Approximate values from a learned model for materials that may not exist:

Ba2CoVO6 (space group Immm) was studied in ML-r²SCAN+U shifted to the HSE06 gap, where its direct absorption at 589 nm equals 0 per μm.
K2BaMgSb2 (space group Pmc21) was studied in ML-r²SCAN+rVV10 shifted to the HSE06 gap, where its direct absorption at 589 nm equals 9 per μm.
Within ML-r²SCAN+rVV10 shifted to the HSE06 gap, uranyl metaborate (space group C2/m) is found to have a direct absorption at 589 nm of 0 per μm.
SrCuIrS3 (space group P21/m) was studied in ML-r²SCAN+rVV10 shifted to the HSE06 gap, where its direct absorption at 589 nm equals 6 per μm.
Mg6Cr3P2Br4F6 (space group P-1) was studied in ML-r²SCAN+U+rVV10 shifted to the HSE06 gap, where its direct absorption at 589 nm equals 1 per μm.
KNaZnV2O7 (space group P21/c) was studied in ML-r²SCAN shifted to the HSE06 gap, where its direct absorption at 589 nm equals 0 per μm.
Within ML-r²SCAN+rVV10 shifted to the HSE06 gap, Ba4SbPI2 (space group P2/m) is found to have a direct absorption at 589 nm of 8 per μm.
Sr3In2N4 (space group C2/c) was studied in ML-r²SCAN shifted to the HSE06 gap, where its direct absorption at 589 nm equals 2 per μm.